Estimated by a model fitted to DFT

Q: What does ML-predicted r2SCAN+rVV10 give for a tetragonal Pd$_4$S(110)/orthorhombic perovskite NaMgF$_3$(001) stack (remark: this method failed a lab check: work of separation)?
A: The work of separation is 0.69 J/m².

Q: What does ML-predicted r2SCAN+rVV10 give for a fcc Pd(100)/cubic LaRu$_2$(100) stack?
A: The work of separation is 3.99 J/m².